{"compound": "cubic CsH(100)/rhombohedral CuInO2(01-12) heterointerface", "method": "ML-r²SCAN+rVV10 with HSE06 band edges", "valence band step from CuInO2 to CsH [eV]": -0.42}
{"compound": "defect chalcopyrite ZnIn2Te4(100)/cubic SrZrO3(110) heterointerface", "method": "ML-r²SCAN+rVV10 with HSE06 band edges", "valence band step from SrZrO3 to ZnIn2Te4 [eV]": 1.71}